1. (101̄3)-oriented hexagonal Pt1 Sb1 U1 surface (P6₃/mmc, no. 194): ML-DFT (r2SCAN) E_surf 1.04 J/m^2